We used a machine-learned model to estimate what the named method would give for every value below; these are not calculations or measurements. Some random noise has been added.

According to ML-hybrid DFT (HSE06), the E$_{b}$ (neutral pair from neutral constituents, energy cost of separating the pair) for a Re-on-Hf substitution adjacent to an As-on-Hf substitution in m-HfO$_{2}$ equals about 4.47 eV.
The binding energy Eb for neutral pair from neutral constituents (isolated defects minus complex) for Cl_P-Cu_Ga in 3C-gallium phosphide, according to ML-hybrid DFT (HSE06), is about 2.85 eV.
If ML-hybrid DFT (HSE06) is used for the Cr_i–S_i center in gallium(III) phosphide, the resulting pair binding energy (neutral defects, positive means attraction) is 1.8 eV.
As for interstitial Ag next to interstitial Mn in cubic BAs (F-43m), the binding energy (positive if they attract) (between neutral defects) with ML-hybrid DFT (HSE06) comes out at 0.9 eV.
